* columbite-type zinc metavanadate, vanadium self-interstitial: ML-r2SCAN with HSE06 band edges (remark: further charges may be stable) charge-state transition level (+/0) referenced to the VBM 2.58 eV
* Ba$_{2}$TiS$_{4}$ (P2$_{1}$/m, #11), bromine atom occupying a sulfur lattice site: ML-hybrid DFT (HSE06) (remark: further charges may be stable) charge-state transition level (+/0) referenced to the VBM 2.40 eV
* SrY2F8 (P4/mmm), F vacancy: ML-DD-RSH-CAM (remark: further charges may be stable) charge-state transition level (+/0) referenced to the VBM 8.97 eV
* K$_{3}$Na$_{3}$Y$_{2}$Bi$_{4}$Se$_{12}$ (P2$_{1}$2$_{1}$2$_{1}$, #19), zirconium atom occupying an yttrium lattice site: ML-r2SCAN+rVV10 with HSE06 band edges (remark: further charges may be stable) charge-state transition level (+/0) referenced to the VBM 1.56 eV
* Mg$_{2}$SnGeN$_{4}$ (Pmn2$_{1}$, #31), oxygen atom occupying a nitrogen lattice site: ML-r2SCAN with HSE06 band edges (remark: further charges may be stable) charge-state transition level (+/0) referenced to the VBM 2.69 eV
* Be4TeSe3 (P-43m), Se on Be's site: ML-hybrid DFT (HSE06) (remark: further charges may be stable) charge-state transition level (+/0) referenced to the VBM 0.68 eV
* V$_{4}$Re$_{2}$Si$_{4}$O$_{25}$ (P-1, #2), vacancy on the oxygen sublattice: ML-DD-RSH-CAM (remark: further charges may be stable) charge-state transition level (+/0) referenced to the VBM 4.71 eV
* gallium antimonide (GaSb) (P6$_{3}$mc, #186), sulfur atom occupying an antimony lattice site: ML-r2SCAN+rVV10 with HSE06 band edges (remark: further charges may be stable) charge-state transition level (+/0) referenced to the VBM 0.65 eV